crystal  symmetry  case  functional  defect formation enthalpy ΔHf [eV]
monoclinic Gd2Mo3O12  -  neutral Gd-site vacancy (VGd), Gd-rich  ML-r2SCAN meta-GGA  14.74
Ni2IrPt3  Cmmm, No. 65  neutral Pt-site vacancy (VPt), Pt-rich  ML-r2SCAN meta-GGA  1.67
Ca3Ru2O7  P2/c  neutral O vacancy, O-rich  ML-r2SCAN meta-GGA  3.69
Bi2NiO5  P21/c, No. 14  neutral O-site vacancy (VO), O-rich  ML-r2SCAN+U  0.85
SrCa2Sn2Pt4O15  P212121, No. 19  neutral O-site vacancy (VO), O-rich  ML-r2SCAN meta-GGA  2.35
Mg2HgTe3  Cmc21, No. 36  neutral Te-site vacancy (VTe), Te-rich  ML-r2SCAN+rVV10  2.24
CuNi2O4  P-1, No. 2  neutral O-site vacancy (VO), O-rich  ML-r2SCAN meta-GGA  1.98
Rb2ZrGe2O7  C2/c  neutral O vacancy, O-rich  ML-HSE06 hybrid DFT  3.56
Ba2SrAl2N4  Pnma, No. 62  neutral N-site vacancy (VN), N-rich  ML-r2SCAN meta-GGA  3.55
Ba10TaGa5Pt4O12  P4/mmm, No. 123  neutral O-site vacancy (VO), O-rich  ML-r2SCAN meta-GGA  5.36
Nb5Pt3  Cmmm  neutral Pt vacancy, Pt-rich  ML-r2SCAN meta-GGA  3.42
BaTa2O6  R3, No. 146  neutral O-site vacancy (VO), O-rich  ML-r2SCAN meta-GGA  6.19
Sc5Ge4  Pnma, No. 62  neutral Ge-site vacancy (VGe), Ge-rich  ML-r2SCAN meta-GGA  2.24
FeVO4  Pnma  neutral O vacancy, O-rich  ML-r2SCAN+U  3.62
Ba2RhSbN  Imma  neutral Rh vacancy, Rh-rich  ML-r2SCAN meta-GGA  1.29
TaCd13Pd2Al4  P42/m, No. 84  neutral Al-site vacancy (VAl), Al-rich  ML-r2SCAN meta-GGA  1.03
La3Cl4Si4  Immm, No. 71  neutral La-site vacancy (VLa), La-rich  ML-r2SCAN meta-GGA  3.65
Hf3Zr3TiGa2N9  P3112, No. 151  neutral N-site vacancy (VN), N-rich  ML-r2SCAN meta-GGA  2.71
MnAuNbS4  P3m1, No. 156  neutral Au-site vacancy (VAu), Au-rich  ML-r2SCAN+rVV10  0.36
Ba2RuO4  I4/mmm, No. 139  neutral O-site vacancy (VO), O-rich  ML-r2SCAN meta-GGA  3.75
K3InV2O8  P-3m1  neutral In vacancy, In-rich  ML-r2SCAN meta-GGA  9.21
CaSc2Si2  Pmmn, No. 59  neutral Si-site vacancy (VSi), Si-rich  ML-r2SCAN meta-GGA  2.77
Ti2Pt3Ge2  Pbam  neutral Ge vacancy, Ge-rich  ML-r2SCAN meta-GGA  1.44
Cd4TeSe3  P-43m, No. 215  neutral Cd-site vacancy (VCd), Cd-rich  ML-r2SCAN+rVV10  3.19